Output of a DFT surrogate for materials that may not exist (not calculations)

ML-r²SCAN with HSE06 band edges gives the H(i) defect in Sc3Fe5O12 [Ia-3d] (in the growth regime where the defect forms most readily) (remark: further charges may be stable) a ΔEf(q = -1) with the Fermi energy at the VBM of 4.7 eV.
ML-HSE06+SOC gives the Ge/AlGaAs (Al content 43.75%) heterojunction, (001) orientation, at the in-plane lattice constant of Si a predicted band gap of Ge of 0.52 eV.
ML-r²SCAN gives Sr2Cu2PtS5 [C2/m] (at 300 K) a median free path of the heat carriers of 19 nm.
ML-r²SCAN predicts that Rh4Si3B [Pm] has a cohesive energy Ec of 5.9 eV/atom.